# Estimates from a network trained on simulations for known or invented materials (not first-principles results)

Calculations on SrSnxTi1−xO3 (x = 0.25)/KxNa1−xSbO3 (x = 0.5), (001) orientation, at the in-plane lattice constant of KTaO3 with an ML model of a dielectric-dependent hybrid + SOC (remark: this method failed a lab check) yield an electron barrier from SrSn0.25Ti0.75O3 into K0.5Na0.5SbO3 of -2.3 eV.
With an ML model of a dielectric-dependent hybrid + SOC, we obtain for LaAl0.25In0.75O3/KTaO3 on SrTiO3(001) (remark: this method failed a lab check) an electron barrier from LaAl0.25In0.75O3 into KTaO3 of -2.0 eV.
Calculations on PbTi0.25Ge0.75O3/AgNbO3 on NaTa0.5Sb0.5O3(001) with an ML model of a dielectric-dependent hybrid + SOC (remark: this method failed a lab check) yield an electron barrier from PbTi0.25Ge0.75O3 into AgNbO3 of -0.6 eV.
With an ML model of a dielectric-dependent hybrid + SOC, we obtain for PbTiO3/Sr0.5Ca0.5Sn0.5Ti0.5O3 on BaZr0.25Ge0.75O3(001) (remark: this method failed a lab check) an electron barrier from PbTiO3 into Sr0.5Ca0.5Sn0.5Ti0.5O3 of 1.2 eV.
With an ML model of a dielectric-dependent hybrid + SOC, we obtain for KNbO3/AgTaO3, (001) orientation, at the in-plane lattice constant of Sr0.5Pb0.5Zr0.25Ge0.75O3 (remark: this method failed a lab check) an electron barrier from KNbO3 into AgTaO3 of 0.9 eV.
Calculations on Ba0.5Pb0.5Ti0.5Ge0.5O3/LaLu0.75Y0.25O3 on LaSc0.5In0.5O3(001) with an ML model of a dielectric-dependent hybrid + SOC (remark: this method failed a lab check) yield an electron barrier from Ba0.5Pb0.5Ti0.5Ge0.5O3 into LaLu0.75Y0.25O3 of 3.0 eV.
With an ML model of a dielectric-dependent hybrid + SOC, we obtain for PbSnO3/KxNa1−xTaO3 (x = 0.5), (001) orientation, at the in-plane lattice constant of Ba0.5Pb0.5Hf0.25Sn0.75O3 (remark: this method failed a lab check) an electron barrier from PbSnO3 into K0.5Na0.5TaO3 of 0.2 eV.
Calculations on β-Al1.5In0.5O3/β-Al0.75Ga1.25O3 on β-Al0.25In0.25Ga1.5O3(010) with an ML model of a dielectric-dependent hybrid + SOC (remark: this method failed a lab check) yield an electron barrier from β-Al1.5In0.5O3 into β-Al0.75Ga1.25O3 of -0.1 eV.
With an ML model of a dielectric-dependent hybrid + SOC, we obtain for LaAl0.25Y0.75O3/SrHfO3 on KNbO3(001) (remark: this method failed a lab check) an electron barrier from LaAl0.25Y0.75O3 into SrHfO3 of -0.9 eV.
Calculations on BaTiO3/BaZrxHf1−xO3 (x = 0.75), (001) orientation, at the in-plane lattice constant of PbSnO3 with an ML model of a dielectric-dependent hybrid + SOC (remark: this method failed a lab check) yield an electron barrier from BaTiO3 into BaZr0.75Hf0.25O3 of 1.5 eV.
Calculations on β-AlGaO3/β-(InxGa1−x)2O3 (x = 0.125), (010) orientation, at the in-plane lattice constant of β-Al0.25Ga1.75O3 with an ML model of a dielectric-dependent hybrid + SOC (remark: this method failed a lab check) yield an electron barrier from β-AlGaO3 into β-In0.25Ga1.75O3 of -1.4 eV.
With an ML model of a dielectric-dependent hybrid + SOC, we obtain for β-(AlxGa1−x)2O3 (x = 0.625)/β-Al0.75In0.5Ga0.75O3, (001) orientation, at the in-plane lattice constant of β-Ga2O3 (remark: this method failed a lab check) an electron barrier from β-Al1.25Ga0.75O3 into β-Al0.75In0.5Ga0.75O3 of -1.0 eV.